Neural-network predictions for known or invented materials (not first-principles results).

When YGa3N4 [P63mc] is calculated with ML-r2SCAN, the ε∞ (r2SCAN) is 5.94.

When SrMg2Zn2H14Ru2 [P1] is calculated with ML-r2SCAN, the high-frequency dielectric constant ε∞ is 4.64.

We ran ML-r2SCAN on H₂MgF₄ [I4/mmm] and found that its ε∞ (r2SCAN) is 1.86.

When AgAl3O8 [Pc] is calculated with ML-HSE06, the high-frequency dielectric constant ε∞ is 4.94.

We ran ML-HSE06 on copper magnesium oxide (CuMgO₂) [C2/m] and found that its high-frequency dielectric constant ε∞ is 4.13.

We ran ML-r2SCAN and r2SCAN+rVV10 on strontium zinc selenide (SrZnSe₂) [Pmc2₁] and found that its high-frequency dielectric constant ε∞ is 5.84.

When lanthanum gallium aluminum oxide (La₈GaAl₇O₂₄) [R3̄] is calculated with ML-HSE06, the high-frequency dielectric constant ε∞ is 4.17.

We ran ML-r2SCAN on Sr2AuN [R3m] and found that its ε∞ (r2SCAN) is 10.3.

We ran ML-r2SCAN on barium titanium oxide (Ba₄Ti₃O₁₀) [I4/mmm] and found that its high-frequency dielectric constant ε∞ is 5.38.

When cesium bismuth sulfide (Cs₄Bi₂S₅) [Cm] is calculated with ML-r2SCAN, the ε∞ (r2SCAN) is 4.15.

When La₂N₂Se [C2/c] is calculated with ML-r2SCAN, the high-frequency dielectric constant ε∞ is 9.0.

We ran ML-r2SCAN on CaBi2BeO5 [Pnma] and found that its high-frequency dielectric constant ε∞ is 5.01.

When C16H8F2N2O2 [P21/c] is calculated with ML-r2SCAN and r2SCAN+rVV10, the high-frequency dielectric constant ε∞ is 3.25.

When P₆W₉S₃₂ [P3m1] is calculated with ML-r2SCAN and r2SCAN+rVV10, the high-frequency dielectric constant ε∞ is 7.08.

When lithium magnesium aluminum sulfide (LiMg₂AlS₄) [I4̄] is calculated with ML-r2SCAN, the high-frequency dielectric constant ε∞ is 3.87.

When Li5Ta3O10 [P-1] is calculated with ML-HSE06, the high-frequency dielectric constant ε∞ is 3.58.

When Sb3SiSe6 [R3] is calculated with ML-HSE06, the high-frequency dielectric constant ε∞ is 11.0.

We ran ML-HSE06, on the structure from r2SCAN+U+rVV10 on Cr₃In₂Co₅NiO₂₄ [Pbcn] and found that its high-frequency dielectric constant ε∞ is 6.16.

We ran ML-r2SCAN+U and HSE06 on Mn16VSb8I7O34 [Pna21] and found that its high-frequency dielectric constant ε∞ is 4.34.

When CsMg₄(PO₄)₃ [Pnnm] is calculated with ML-r2SCAN, the high-frequency dielectric constant ε∞ is 2.47.

When FS₂ [C2] is calculated with ML-HSE06, the high-frequency dielectric constant ε∞ is 3.51.

We ran ML-r2SCAN on barium cerium manganese oxide (Ba₂CeMnO₆) [Fm3̄m] and found that its high-frequency dielectric constant ε∞ is 6.03.

We ran ML-r2SCAN on Ag₂BaGeS₄ [R3m] and found that its ε∞ (r2SCAN) is 5.77.

When MgGa₂S₂Se₂ [C2] is calculated with ML-r2SCAN, the ε∞ (r2SCAN) is 5.36.